Estimates, from a fitted model

Table. ML-estimated dielectric constant ε_∞.
LaTaTe<sub>4</sub>: 13.3
Li<sub>3</sub>Ta<sub>3</sub>Mn<sub>2</sub>Ge<sub>3</sub>O<sub>19</sub>: 4.23
V<sub>4</sub>SiSe<sub>8</sub>: 12.0
Pb<sub>1.83</sub>Mg<sub>1.22</sub>Nb<sub>0.78</sub>O<sub>6.39</sub>: 5.01
Ag<sub>2</sub>KN: 6.1
RbAs<sub>2</sub>Cl<sub>2.1</sub>I<sub>0.9</sub>O<sub>13</sub>: 3.01
TiTeF<sub>6</sub>: 2.92
F2: 2.24
KNa<sub>2</sub>Nb<sub>2</sub>F<sub>13</sub>: 2.00
Al<sub>0.85</sub>Ga<sub>0.15</sub>N: 4.28
BaPtS<sub>2</sub>: 6.4
Cu<sub>2</sub>ZnSnS<sub>0.3</sub>Se<sub>3.7</sub>: 8.8
Sn<sub>2</sub>Sb<sub>2</sub>SeTe<sub>4</sub>: 37.3
MgPdF<sub>4</sub>: 2.35
KCo<sub>0.3</sub>Fe<sub>0.7</sub>F<sub>3</sub>: 2.18
PtSe: 12.1
Ba<sub>2</sub>RbF<sub>5</sub>: 2.11
Gd2MnCuO6: 6.4
Ba2Zn2Ho12O22: 3.87
LiFeGePO<sub>6</sub>: 3.00
GeSSe: 5.6
NdGaS<sub>3</sub>: 6.8
Na<sub>0.99</sub>Li<sub>0.01</sub>F: 1.72
Sr<sub>3</sub>Al<sub>2</sub>Sb<sub>4</sub> (C2/c, monoclinic): 9.8
TmAgS2: 6.3
Al<sub>0.12</sub>Ga<sub>0.38</sub>In<sub>0.5</sub>P<sub>0.97</sub>Sb<sub>0.03</sub>: 9.1
BaLaScO<sub>4</sub>: 4.21
Se<sub>3</sub>Y<sub>2</sub>: 6.4
indium monoxide: 5.4
Cd<sub>3</sub>Ga<sub>2</sub>Ag<sub>6</sub>Ge<sub>3</sub>O<sub>15</sub>: 3.92
Ga<sub>0.82</sub>In<sub>0.18</sub>N: 5.3
Ag<sub>0.98</sub>Au<sub>0.02</sub>CrSe<sub>2</sub>: 11.4